Machine-learning estimates, not calculations

TiGa3(101) (I4/mmm) deposited on ZnF2(100) (P42/mnm) by ML-estimated r2SCAN+rVV10 (remark: this method failed a lab check: work of separation) → work of separation 1.27 J/m2
Au(100) (Fm-3m) deposited on Al5C3N(0001) (P63/mmc) by ML-estimated r2SCAN+rVV10 (remark: this method failed a lab check: work of separation) → work of separation 1.56 J/m2
TaC(100) (Fm-3m) deposited on Sr2Si(001) (Pnma) by ML-estimated r2SCAN+rVV10 (remark: this method failed a lab check: work of separation) → work of separation 1.01 J/m2
Ni3Sn4(001) (C2/m) deposited on CsPbF3(110) (Pm-3m) by ML-estimated r2SCAN+rVV10 (remark: this method failed a lab check: work of separation) → work of separation 0.56 J/m2